According to ML-RPBE, the Cu2KSe2(01-12) surface (space group P-3m1) has a DFT (RPBE) adsorption energy for S* of 0.43 eV.